Estimates for ideal, clean interfaces

* Mo₃B₂(110) (P4/mbm)/indium fluoride (101̄4) (R3̄c) interface: ML-estimated r²SCAN+rVV10 (remark: this method failed a lab check: work of separation) work of separation 2.2 J/m²
* Fd-3m YIr2(110) on Fm-3m Co(110): ML-estimated r²SCAN+rVV10 work of separation 3.6 J/m²
* cobalt(100) (Fm3̄m)/silicon ditelluride (101̄0) (P3̄m1) interface: ML-estimated r²SCAN+rVV10 work of separation 2.6 J/m²
* Ga₂AsP(100) (P4̄m2) [zincblende (110)]/Sb₂AsS₂(201̄) (C2/m) interface: ML-estimated r²SCAN+rVV10 work of separation 0.4 J/m²
* indium fluoride (112̄0) (R3̄c)/chromium(III) chloride (0001) (R3̄) interface: ML-estimated r²SCAN+rVV10 work of separation 0.2 J/m²
* copper(111) (Fm3̄m)/CaMg₂As₂(0001) (P3̄m1) interface: ML-estimated r²SCAN+rVV10 (remark: this method failed a lab check: work of separation) work of separation 1.4 J/m²
* neodymium(0001) (P6₃/mmc)/Nb₂B₃(010) (Cmcm) interface: ML-estimated r²SCAN+rVV10 work of separation 3 J/m²
* R3m ZrCl2(0001) on P63mc CdSe(0001)A: ML-estimated r²SCAN+rVV10 work of separation 0.3 J/m²
* SrSi₆N₈(010) (Imm2)/carbon(100) (Fd3̄m) interface: ML-estimated r²SCAN+rVV10 work of separation 3.5 J/m²
* ferric oxide (0001) (R3̄c)/zinc metatitanate (0001) (R3̄) interface: ML-estimated r²SCAN+rVV10 work of separation 1.8 J/m²
* titanium monoselenide (101̄0) (P6₃/mmc)/cadmium metaarsenate (101̄0) (P3̄1m) interface: ML-estimated r²SCAN+rVV10 (remark: this method failed a lab check: work of separation) work of separation 2.9 J/m²
* P4/mbm YB4(001) on P63/mmc VP(10-10): ML-estimated r²SCAN+rVV10 work of separation 2.4 J/m²
* sodium(110) (Im3̄m)/Ti₃InN(111) (Pm3̄m) interface: ML-estimated r²SCAN+rVV10 work of separation 1.2 J/m²
* MgPd(100) (Pm3̄m)/rubidium bromide (110) (Fm3̄m) interface: ML-estimated r²SCAN+rVV10 (remark: this method failed a lab check: work of separation) work of separation 0.6 J/m²
* Sc-terminated scandium diboride (112̄1) with an iridium(001) overlayer: ML-estimated r²SCAN+rVV10 (remark: this method has passed no lab check, and failed one on pairs that react) work of separation 4.2 J/m²
* zinc thioaluminate (100) (Fd3̄m)/Ba₂ZrS₄(001) (I4/mmm) interface: ML-estimated r²SCAN+rVV10 work of separation 0.7 J/m²
* thallium(III) fluoride (101) (Pnma)/copper aluminum diselenide (101) (I4̄2d) interface: ML-estimated r²SCAN+rVV10 work of separation 1.4 J/m²
* Ni₃Sn₄(100) (C2/m)/ruthenium aluminide (110) (Pm3̄m) interface: ML-estimated r²SCAN+rVV10 work of separation 3.3 J/m²
* P63/mmc Ta2AlC(0001) on P-3m1 Ti2O(01-11): ML-estimated r²SCAN+rVV10 work of separation 4.3 J/m²
* cobalt(0001) (P6₃/mmc)/sodium telluride (111) (Fm3̄m) interface: ML-estimated r²SCAN+rVV10 (remark: this method failed a lab check: work of separation) work of separation 0.6 J/m²
* CuAu(001) (P4/mmm)/bismuth niobate (010) (Pnna) interface: ML-estimated r²SCAN+rVV10 (remark: this method failed a lab check: work of separation) work of separation 1.2 J/m²
* cesium lead bromide (110) (Pm3̄m)/zinc selenide (100) (F4̄3m) interface: ML-estimated r²SCAN+rVV10 work of separation 0.3 J/m²
* yttrium tetraboride (110) (P4/mbm)/RuAl₂(101) (Fddd) interface: ML-estimated r²SCAN+rVV10 (remark: this method failed a lab check: work of separation) work of separation 3.3 J/m²
* Hf₂Te(100) (C2/m)/vanadium(110) (Im3̄m) interface: ML-estimated r²SCAN+rVV10 work of separation 2.8 J/m²
* TbNiSb(100) (F4̄3m)/barium hydride bromide (001) (P4/nmm) interface: ML-estimated r²SCAN+rVV10 work of separation 0.8 J/m²
* Mo-terminated strontium molybdate(IV) (001) with a gallium(010) overlayer: ML-estimated r²SCAN+rVV10 (remark: this method has passed no lab check, and failed one on pairs that react) work of separation 1.5 J/m²
* Ni₂In₃(101̄0) (P3̄m1)/Ta₅B₆(010) (Cmmm) interface: ML-estimated r²SCAN+rVV10 work of separation 4 J/m²
* potassium iodide (100) (Fm3̄m)/antimony trisulfide (100) (Pnma) interface: ML-estimated r²SCAN+rVV10 work of separation 0.2 J/m²
* P63/mcm Ta5N6(10-10) on Pmc21 AlGaN2(100) [wurtzite (11-20)]: ML-estimated r²SCAN+rVV10 (remark: this method failed a lab check: work of separation) work of separation 3.2 J/m²
* Pnma Ni2Ge(001) on Fm-3m ZrB12(110): ML-estimated r²SCAN+rVV10 work of separation 4.3 J/m²
* YGa₂(0001) (P6/mmm)/niobium(110) (Im3̄m) interface: ML-estimated r²SCAN+rVV10 work of separation 3.2 J/m²
* hafnium oxide (100) (Pca2₁)/AgYTe₂(001) (P4̄2₁m) interface: ML-estimated r²SCAN+rVV10 work of separation 0.8 J/m²